Properties predicted by machine learning (not first-principles results)

amorphous La36Al29Si20Hf15 oxide | ML-r2SCAN meta-GGA (remark: a learned potential made the glass) | static dielectric constant 14.7
a-Hf0.39Ga0.33Zr0.28Ox | ML-r2SCAN meta-GGA (remark: a learned potential made the glass) | static dielectric constant 17.8
amorphous Si19Ge30Se26Te25 | ML-r2SCAN meta-GGA (remark: a learned potential made the glass) | static dielectric constant 15.3
a-Ti0.55B0.37Ta0.08Ox | ML-r2SCAN meta-GGA (remark: a learned potential made the glass) | static dielectric constant 15.9
a-Zr0.53Ti0.32La0.15Ox | ML-r2SCAN meta-GGA (remark: a learned potential made the glass) | static dielectric constant 25.1
a-Mo–B–H (28 at.% Mo, 19 at.% B and 53 at.% H, ρ = 2.213 g/cm³) | ML-r2SCAN meta-GGA (remark: a learned potential made the glass) | static dielectric constant 13.7
a-HfInSnOx (Hf:In:Sn = 81:10:9) | ML-r2SCAN meta-GGA (remark: a learned potential made the glass) | static dielectric constant 18.4
amorphous Sb43Ga19Se38 | ML-r2SCAN meta-GGA (remark: a learned potential made the glass) | static dielectric constant 27.5
a-Ge0.41Nb0.26Ti0.25Ta0.08Ox | ML-r2SCAN meta-GGA (remark: a learned potential made the glass) | static dielectric constant 13.3
amorphous Ta79Zn17B4 oxide | ML-r2SCAN meta-GGA (remark: a learned potential made the glass) | static dielectric constant 18.0
amorphous Sb86B14 oxynitride with 30% N | ML-r2SCAN meta-GGA (remark: a learned potential made the glass) | static dielectric constant 22.4
a-Zr–B–H (20 at.% Zr, 36 at.% B and 44 at.% H, ρ = 1.960 g/cm³) | ML-r2SCAN meta-GGA (remark: a learned potential made the glass) | static dielectric constant 14.5